| Formula | Symmetry | System | Theory | Remark | Result |
|---|---|---|---|---|---|
| orthorhombic CaO6Rh3 | Cmmm | (0 2 1) surface plane | ML-r2SCAN+rVV10 | - | E_surf 1.6 J/m^2 |
| trigonal Cd2Se2TeZn | P3m1 | - | ML-r²SCAN | - | shear modulus μ 18 GPa |
| LaScO3/LaAl0.25Lu0.75O3 on SrSnO3(001) | - | - | an ML model of a dielectric-dependent hybrid + spin-orbit coupling | this method failed a lab check | valence-band edge of LaScO3 above that of LaAl0.25Lu0.75O3 -0.5 eV |
| β-Ga2O3/β-In0.5Al0.5GaO3 heterostructure, pseudomorphic on β-AlGaO3(−201) | - | - | an ML model of a dielectric-dependent hybrid + spin-orbit coupling | this method failed a lab check | valence-band edge of β-Ga2O3 above that of β-Al0.5In0.5GaO3 -0.5 eV |
| monoclinic AcBa2F8Rb | C2 | - | ML-HSE | - | ε_inf 2.2 |
| amorphous Si25Sb34Se41 | - | - | ML-r2SCAN+rVV10 | a learned potential made the glass | formation energy -0.2 eV/atom |
| amorphous (Al2O3)0.554(MgO)0.347(Na2O)0.099 | - | - | ML-r2SCAN with HSE06's shift | a learned potential made the glass; this method failed a lab check | estimated Eg (Tauc) 5.1 eV |
| ZnFeNi2Ge2Rh2 | Cm | (13-3) surface | ML-BEEF-vdW, on RPBE's structures | - | E_ads(O) from BEEF-vdW 0.1 eV |
| TiCu2Al/ZnO(10-10) interface | - | - | ML-r²SCAN | - | interface energy per unit area -0.8 J/m^2 |
| monoclinic Ag2BiTe3 | P21/m | (2 0 -1) surface plane | ML-RPBE | - | C adsorption energy (RPBE) 4.3 eV |
| Rb3Cu3Sb6I8Cl16 | P-1 | Cl and Cu on each other's sites, charge: 0 | ML-r2SCAN+rVV10 | - | ΔE for site exchange of a nearby atom pair 1.9 eV |
| cubic CTh | Fm-3m | - | ML-r²SCAN | - | bulk modulus B 144 GPa |
| tetragonal LaPt2Si2 | P4/nmm | (1 0 0) surface plane | ML-r²SCAN | - | E_surf 1.3 J/m^2 |
| LiCoW2O8 | C2/c | - | ML-r2SCAN+U | - | effective hole mass 5 m_e |
| SrTiO3/SrTiO3 heterostructure, pseudomorphic on PbZr0.5Sn0.5O3(001) | - | - | an ML model of a dielectric-dependent hybrid + spin-orbit coupling | this method failed a lab check | conduction-band edge of the second layer above that of the first layer 0.0 eV |
| Ge2ClF3 | P213 | Ge on F's site | ML-HSE | further charges may be stable | acceptor ionization energy (-/0) 2.3 eV |